Approximate values: calculated results with some random noise added.

For B substituting for Si in atomic layer 2 of the interface between amorphous Ti0.50Si0.50 and Si (site 2, coordinated by 1 Ti and 4 Si, sample 26), approximate r2SCAN (VASP, relaxed) gives the segregation energy from the bulk as -0.62 eV.
For the electron barrier from the lower sheet into the upper of a vertical BiI3/In2Se3-tet heterostructure of monolayers, approximate r2SCAN+rVV10 with HSE06 band edges yields about -0.27 eV.
Our approximate r2SCAN estimate of the metastable transition level above valence band (-2/-3) for interstitial H next to interstitial O in beta-Si3N4 (P63/m) is about 3.7 eV.
Turning to a Ti substitutional on Hf paired with interstitial Li (Ti_Hf–Li_i) in baddeleyite-type hafnium oxide, the approximate r2SCAN transition level above valence band (0/-1) amounts to 4.34 eV.
For a system consisting of tetragonal Zn3P2(101) deposited on α-CaF2(111), the approximate r2SCAN+rVV10 work of separation is about 0.9 J/m².
For the electron barrier from the first layer into the second of the junction between SiGe (Ge content 96.875%) and AlAsP (P content 43.75%), pseudomorphic on GaAs(110) (remark: this method failed a lab check: barrier for electrons), approximate HSE06 + spin-orbit coupling yields -0.19 eV.
The short answer is that the approximate r2SCAN top of the highest hop in which the guest moves for migration of the Pt_Ti–v_Ti pair in hcp titanium (P63/mmc) is about 0.9 eV.
Note that the approximate r2SCAN+rVV10 with HSE06 band edges hole barrier from the lower sheet into the upper for MoS2 on PdSe2 (remark: this method failed a lab check: barrier for holes) is about 0.10 eV.
We consider As for Si in plane 1 (site 3, with 6 Ti and 2 Si as neighbours) at a contact of amorphous Ti0.50Si0.50 on Si, sample 11, for which the approximate r2SCAN (Ansatz, on VASP's structure) shift of the electron barrier is 0.00 eV.
